According to ML-r²SCAN, Mg5RhZn4 (P4/mmm) has a states at the Fermi level of 0.29 per eV per atom.